Machine-learning estimates, not calculations

compound & symmetry & system & method & remark & result \\
\hline
monoclinic ZrO2 & P21/c & Nb on Zr's site next to interstitial N & ML-predicted HSE06 & shallow levels aren't counted & transition level above valence band (+3/+2) 1.75 eV \\
hexagonal La$_{2}$O$_{3}$ & P$\bar{3}$m1 & cobalt diffusing interstitially, doubly positive & ML-estimated HSE06 & - & migration barrier 0.97 eV \\
β-N$_{4}$Si$_{3}$ & P6$_{3}$/m & barium diffusing interstitially, doubly positive & ML-r2SCAN & - & migration barrier 0.2 eV \\
rutile O$_{2}$Ti & P4$_{2}$/mnm & fluorine diffusing interstitially, singly positive & ML-predicted HSE06 & - & migration barrier 2.03 eV \\
zinc-blende AsB & F$\bar{4}$3m & migration of the Sb$_{\mathrm{B}}$–V$_{\mathrm{B}}$ pair, singly positive & ML-r2SCAN & - & migration barrier 4.39 eV \\
4H-CSi & P6$_{3}$mc & arsenic diffusing interstitially, singly negative & ML-r2SCAN & - & migration barrier 1.8 eV \\
alpha-quartz O$_{2}$Si & - & sodium interstitial paired with silicon-site zinc & ML-estimated HSE06 & - & binding energy (positive if they attract) (between neutral defects) 7.3 eV \\
wurtzite GaN & P63mc & Ag on Ga's site next to Ti on Ga's site & surrogate HSE06 & shallow levels aren't counted & transition level above valence band (+1/0) 0.46 eV \\
beta-Ga$_{2}$O$_{3}$ & - & sodium interstitial paired with oxygen-site sulfur & ML-HSE06 & - & binding energy (positive if they attract) (S_O(0) + Na_i(+1) → S_O–Na_i(+1)) 0.03 eV \\
monoclinic HfO2 & P21/c & I on O's site next to interstitial O & ML-estimated HSE06 & shallow levels aren't counted & transition level above valence band (-1/-3) 5.43 eV \\
w-AlN & - & aluminum-site yttrium paired with aluminum-site molybdenum & ML-HSE06 & - & binding energy (positive if they attract) (Mo_Al(0) + Y_Al(0) → Mo_Al–Y_Al(0)) 0.2 eV \\
theta-Al$_{2}$O$_{3}$ & - & oxygen-site nitrogen paired with oxygen-site carbon & ML-estimated HSE06 & - & binding energy (positive if they attract) (C_O(-1) + N_O(-1) → C_O–N_O(-2)) -0.49 eV \\
zinc-blende InP & - & indium-site sodium paired with phosphorus-site arsenic & estimated HSE06 & - & binding energy (positive if they attract) (As_P(0) + Na_In(0) + h⁺ → As_P–Na_In(+1)) 0.51 eV \\
HfO$_{4}$Si & I4$_{1}$/amd & silicon-site vacancy paired with silicon-site aluminum & ML-HSE06 & - & binding energy (positive if they attract) (Al_Si(-1) + v_Si(-1) → Al_Si–v_Si(-2)) -0.12 eV \\
cubic In$_{2}$O$_{3}$ & - & indium-site sodium paired with indium-site aluminum & estimated HSE06 & shallow levels aren't counted & transition level above valence band (-1/-2) 1.39 eV \\
Si-I & - & cobalt interstitial paired with a substitutional phosphorus dopant & ML-HSE06 & shallow levels aren't counted & transition level above valence band (+1/0) 0.85 eV \\
HfZrO4 & Pc & W on Hf's site next to interstitial Na, an ordered alloy & ML-predicted HSE06 & - & binding energy (positive if they attract) (W_Hf(-3) + Na_i(0) → W_Hf–Na_i(-3)) 1.19 eV \\
wurtzite OZn & P6$_{3}$mc & lithium interstitial paired with oxygen-site arsenic & ML-predicted HSE06 & - & binding energy (positive if they attract) (Fermi level at mid-gap) 0.52 eV \\
cubic Y2O3 & Ia-3 & Mn on Y's site next to Ta on Y's site & estimated HSE06 & - & binding energy (positive if they attract) (Mn_Y(0) + Ta_Y(+2) → Mn_Y–Ta_Y(+2)) 0.36 eV \\
zinc-blende GaP & F$\bar{4}$3m & beryllium diffusing interstitially, doubly positive & estimated r2SCAN & - & migration barrier 0.75 eV \\
C-type O$_{3}$Sc$_{2}$ & - & oxygen-site nitrogen paired with oxygen-site bromine & ML-estimated HSE06 & - & binding energy (positive if they attract) (Br_O(+1) + N_O(+2) → Br_O–N_O(+3)) 0.13 eV \\
zinc-blende TeZn & F$\bar{4}$3m & migration of the Ta$_{\mathrm{Zn}}$–V$_{\mathrm{Zn}}$ pair, singly positive & estimated r2SCAN & - & migration barrier 1.63 eV \\
α-quartz GeO2 & P3121 & interstitial Na next to interstitial Na & estimated HSE06 & - & binding energy (positive if they attract) (Na_i(-1) + Na_i(+1) → Na_i–Na_i(0)) 1.72 eV \\
h-BN & P6$_{3}$/mmc & nitrogen-site gallium paired with boron-site carbon & surrogate HSE06 & shallow levels aren't counted & transition level above valence band (+2/+1) 0.63 eV \\